The following values are all machine-learning estimates of the named functional's results, rather than calculations or measurements. Some random noise has been added.

For a system consisting of an interface holding an amount of C equivalent to 1/2 ML between Ag (111) and YB₆ (111) (calcium hexaboride type) (remark: not checked against measurements), the ML-DFT (r2SCAN) relaxed separation work is about 0.74 J m-2.
Based on ML-DFT (r2SCAN), the work of separation for the interface between Tl (0001) and MoSi₂ (001) (molybdenum disilicide type) containing Cl at 1.44 monolayer coverage (remark: not checked against measurements) is estimated at about 0.3 J m-2.
Note that the ML-r2SCAN+rVV10 work of separation (relaxed separated slabs minus the joined interface, per unit area, with the impurity on its preferred side) for CoAl (110) on MgO (001) (rock salt type) with 3.8 atoms/nm² of Mg between them (remark: this method failed a lab check: a work of adhesion's change between two substrates) is 0.63 J m-2.
Next is Mo₅Si₃ (101) (W5Si3 type) coated with NiAl (110), with 9.6 atoms of S per square nanometre at the boundary (remark: this method has passed no lab check, and failed one on pairs that react), where ML-r2SCAN+rVV10 puts the relaxed work of separation at about 1.5 J m-2.
According to ML-DFT (r2SCAN), the relaxed separation energy per unit area for an interface holding an amount of N equivalent to 3/4 ML between Pd (001) and HfO₂ (111) (baddeleyite structure) (remark: not checked against measurements) equals about 0.0 J m-2.
When Au (001) deposited over 12.4 Al atoms per square nanometre on NaF (001) (rock salt type) (remark: this method failed a lab check: a work of adhesion's change between two substrates) is treated with ML-r2SCAN+rVV10, the impurity-modified work of separation is 0.5 J m-2.
Density functional theory with ML-DFT (r2SCAN) puts the interfacial work of separation (both surfaces relaxed, impurity retained by the one that binds it more strongly) for LiF (001) (rock salt type) coated with Rh (111), with B at a dose of 5.8e14 cm^-2 at the boundary (remark: not checked against measurements) at 0.5 J m-2.
With exchange and correlation described by ML-r2SCAN+rVV10, the relaxed separation energy per unit area for a layer of Sr (001) on a substrate of ZrC (001) (rock salt type) with Zr at 11.8 atoms per nm² sandwiched between them (remark: this method has passed no lab check, and failed one on pairs that react) is 1.3 J m-2.
The value we adopt for the ML-DFT (r2SCAN) work of separation of Sn (100) deposited over Mn at a coverage of 2/3 ML on V-terminated V₂AlC (0001) (211 MAX type) (remark: not checked against measurements) is 3.2 J m-2.
If you need the work of separation (relaxed separated slabs minus the joined interface, per unit area, with the impurity on its preferred side) for a film of Na (110) on B-terminated MoB₂ (0001) (rhombohedral MoB₂ type) with a sheet density of 1.4e14 Mn atoms per cm² at the interface (remark: this method has passed no lab check, and failed one on pairs that react), ML-r2SCAN+rVV10 gives 2.1 J m-2.
The ML-r2SCAN+rVV10 number for the interfacial work of separation (both surfaces relaxed, impurity retained by the one that binds it more strongly) of In (101)/Mo-terminated SrMoO₃ (001) (cubic perovskite type) with 5.1 atoms of Cr per square nanometre between film and substrate (remark: this method has passed no lab check, and failed one on pairs that react) is about 1.9 J m-2.
In the ML-r2SCAN+rVV10 description of the Nb (110)/ZrO₂ (210) (polar orthorhombic hafnia structure) boundary decorated with 4.3 Mn atoms per square nanometre (remark: this method failed a lab check: a work of adhesion's change between two substrates), the work of separation after relaxation is 2.19 J m-2.
The ML-DFT (r2SCAN) functional places the film-substrate work of separation (including relaxation, with the impurity remaining on the surface where it is more stable) for Pt (001) in contact with SiO₂ (101) (α-cristobalite structure) across an interface containing a sheet density of 5.7e14 C atoms per cm² (remark: not checked against measurements) at 0.1 J m-2.
Note on Ru (0001) deposited over P at a coverage of 3/4 ML on MoO₂ (100) (tugarinovite type) (remark: not checked against measurements): relaxed adhesion energy (work per area to split the interface, minimized over which surface keeps the impurity) with ML-DFT (r2SCAN) is about 0.6 J m-2.
